At the ML-r2SCAN+rVV10 level, Cs3CaPb2Cl9 (P-3m1) shows an electron effective mass along [001] of 0.79 mₑ.
At the ML-r2SCAN+rVV10 level, Pb35Bi2Ti11O72 (Pm) shows a cell volume per atom of 15.1 A^3/atom.
At the ML-r2SCAN + spin-orbit coupling level, Rb3ClO5 (Cmcm) shows a coefficient α of the linear-in-k spin splitting in the conduction band of 0.0000 eV Å.
At the ML-r²SCAN level, La3Ag13 (Amm2) shows an interband contribution to ε2 at 5 eV of 6.23.